Machine-learning estimates, not calculations

4H-SiC (P63mc), La atom occupying a C site next to a La_C substitution / ML-predicted HSE06 / binding energy (positive if they attract) (Fermi level at the valence band's top): -0.29 eV
monoclinic HfO2, Ta on Hf's site next to Te on O's site / ML-predicted HSE06 / association energy for Ta_Hf(-1) + Te_O(-2) → Ta_Hf–Te_O(-3): 0.84 eV
diamond, B in place of one C atom paired with a vacant C site / ML-HSE06 / binding energy of the complex formed via B_C(-1) + v_C(+2) → B_C–v_C(+1): 3.79 eV
alpha-Al2O3 (R-3c), nearest-neighbor pair of a N interstitial and C substituting for Al / ML-predicted HSE06 (remark: shallow levels aren't counted) / 0/-2 transition level relative to the CBM (downward): 2.91 eV
α-GaN, nearest-neighbour pair of substitutional Sn on the Ga site and the Zr_Ga substitutional defect / ML-HSE06 / E_B (neutral): -0.28 eV
beta-Ga2O3 (C2/m), complex of a barium atom occupying a gallium site and lithium substituting for gallium / ML-HSE06 (remark: shallow levels aren't counted) / E(+1/0) − E_VBM: 1.05 eV
diamond cubic Si (Fd-3m), Cl_Si-Na_i complex / estimated HSE06 / binding energy (Fermi level at mid-gap): 0.34 eV
AlN (P63mc), O_int with charge +2, wurtzite / estimated r2SCAN / long-range migration barrier: 2.09 eV